1. Mg₃₀Na₂O₃₉Zn₈ (space group Cmmm), neutral point defect Vac_O, O-rich limit: ML-DFT-r2SCAN defect formation energy 5.50 eV
2. Cs2GaRhO2F4 (space group Pbcm), neutral F vacancy, F-rich: ML-DFT-r2SCAN defect formation energy 4.52 eV
3. K₃O₆Rb₂Tc (space group C2/m), neutral point defect Vac_O, O-rich limit: ML-DFT-r2SCAN defect formation energy 2.76 eV
4. F₂Hg (space group Pbcn), neutral point defect Vac_Hg, Hg-rich limit: ML-DFT-r2SCAN defect formation energy 4.91 eV
5. VNiAl2 (space group P4/mmm), neutral Ni vacancy, Ni-rich: ML-DFT-r2SCAN defect formation energy 1.86 eV
6. C₂SnTi₃ (space group P6₃/mmc), neutral point defect Vac_Ti, Ti-rich limit: ML-DFT-r2SCAN defect formation energy 4.66 eV
7. Bi₂SSbSe₂ (space group P-3m1), neutral point defect Vac_Sb, Sb-rich limit: ML-r2SCAN+rVV10 defect formation energy 0.97 eV
8. InMn₂Pd₄Sb (space group R-3m), neutral point defect Vac_In, In-rich limit: ML-DFT-r2SCAN defect formation energy 1.96 eV
9. MgZnCo4S8 (space group F-43m), neutral S vacancy, S-rich: ML-r2SCAN+rVV10 defect formation energy 3.12 eV
10. ordered Cs₀.₅Rb₀.₅SH (space group I4/m), neutral point defect Vac_S, S-rich limit: ML-r2SCAN+rVV10 defect formation energy 2.37 eV
11. In7Si2 (space group P4/mmm), neutral In vacancy, In-rich: ML-DFT-r2SCAN defect formation energy 0.04 eV
12. Cr₇GaN₈ (space group P2/m), neutral point defect Vac_N, N-rich limit: ML-DFT-r2SCAN defect formation energy 1.47 eV
13. ordered Zr₀.₇₅Hf₀.₂₅N (space group R-3m), neutral point defect Vac_Hf, Hf-rich limit: ML-DFT-r2SCAN defect formation energy 2.76 eV
14. B₁₀Cs₂K₂O₁₇ (space group C2/c), neutral point defect Vac_B, B-rich limit: ML-DFT-r2SCAN defect formation energy 8.98 eV
15. Hf₂Sc₁₃ (space group P-1), neutral point defect Vac_Sc, Sc-rich limit: ML-DFT-r2SCAN defect formation energy 1.68 eV
16. Cu₄La₃Sc (space group P4/mmm), neutral point defect Vac_Cu, Cu-rich limit: ML-DFT-r2SCAN defect formation energy 0.50 eV
17. Cs₂Pd₃S₄ (space group Pm-3m), neutral point defect Vac_S, S-rich limit: ML-DFT-r2SCAN defect formation energy 2.53 eV
18. Gd₂Hf₂N₃ (space group C2/m), neutral point defect Vac_N, N-rich limit: ML-DFT-r2SCAN defect formation energy 4.38 eV
19. Au₄Ba₅Pd (space group P4/mmm), neutral point defect Vac_Pd, Pd-rich limit: ML-DFT-r2SCAN defect formation energy 0.90 eV
20. CaRhIn2 (space group Cmcm), neutral Ca vacancy, Ca-rich: ML-DFT-r2SCAN defect formation energy 2.60 eV
21. La₈NiPtS₄ (space group Amm2), neutral point defect Vac_La, La-rich limit: ML-r2SCAN+rVV10 defect formation energy 1.41 eV
22. NaNi4O8 (space group P31m), neutral O vacancy, O-rich: ML-DFT-r2SCAN defect formation energy 1.07 eV
23. Gd₂MgO₄ (space group C2/m), neutral point defect Vac_Gd, Gd-rich limit: ML-DFT-r2SCAN defect formation energy 12.76 eV
24. P₄S₁₀ (space group R3), neutral point defect Vac_S, S-rich limit: ML-DFT-r2SCAN defect formation energy 0.74 eV
25. HgAs2 (space group Pna21), neutral As vacancy, As-rich: ML-r2SCAN+rVV10 defect formation energy 1.57 eV
26. AsB₂P (space group P3m1), neutral point defect Vac_B, B-rich limit: ML-DFT-r2SCAN defect formation energy 3.15 eV
27. C₈H₈Cd₂N₁₆ (space group P2₁/c), neutral point defect Vac_N, N-rich limit: ML-DFT-r2SCAN defect formation energy 1.00 eV
28. Cs2NdCl5 (space group Pnma), neutral Cs vacancy, Cs-rich: ML-r2SCAN+rVV10 defect formation energy 6.22 eV
29. Ag₇GeMgRbSe₇ (space group P2/m), neutral point defect Vac_Ag, Ag-rich limit: ML-r2SCAN+rVV10 defect formation energy 0.39 eV
30. LaO₆Y₃ (space group R3m), neutral point defect Vac_O, O-rich limit: ML-r2SCAN+rVV10 defect formation energy 6.77 eV
31. Na2Cu(NO3)4 (space group P-1), neutral Na vacancy, Na-rich: ML-DFT-r2SCAN defect formation energy 4.84 eV
32. NaLiGeF6 (space group P312), neutral Na vacancy, Na-rich: ML-r2SCAN+rVV10 defect formation energy 8.51 eV